- In₂ScBa₃O₈ (C2/m): ML-DFT (r2SCAN) m_h* 2.3 m_0
- SnCrLiS₃ (P2₁/m): ML-r²SCAN+rVV10 m_h* 0.8 m_0